ML-r2SCAN with HSE06 band edges predicts that Li on Mg's site in MgCN2 (R-3m) (in the growth that favours it most) (remark: further charges may be stable) has a defect formation enthalpy with the Fermi energy at midgap of 0.84 eV.
ML-r²SCAN predicts that Mo1 N2 Zn1 (P63/mmc) has a rigidity modulus of 115 GPa.
ML-r2SCAN+rVV10 predicts that a Co(0001) contact to monolayer PbI2 has an unrelaxed work of adhesion of 0.59 J/m^2.
ML-r2SCAN+rVV10 predicts that YCdTe2 (P2/m) has a conduction-band effective mass of 0.48 m_e.
ML-HSE06+SOC gives the SiGe (Ge content 78.125%)/SiSn (Sn content 9.375%) interface (substrate: Si(001)) (remark: this method failed a lab check) a band offset CBM(Si0.90625Sn0.09375) − CBM(Si0.21875Ge0.78125) of -0.32 eV.
an ML model of the study of adsorption in HSE06 (starting from r2SCAN's structures) predicts that the (121) surface of NiTeO4 (P2/c) has a ΔE_ads(CH3) at the HSE06 level of -0.20 eV.
ML-r2SCAN+U gives Ba1 Ca1 Cu1 Mo1 O6 (P21/c) a conduction-band effective mass of 4.2 m_e.
ML-r2SCAN+rVV10 predicts that amorphous Te0.67Ba0.33O1.67 (remark: a learned potential made the glass) has a Young's modulus of 33.2 GPa.